rhombohedral Ni$_3$InGaO$_6$ [R3m] was studied in ML-r2SCAN meta-GGA, where its high-frequency dielectric constant ε$_∞$ equals 4.83.
monolayer GaSe on Hf(10-10) was studied in ML-r²SCAN+rVV10 with HSE06 band edges (remark: this method failed a lab check), where its n-SBH equals 1.77 eV.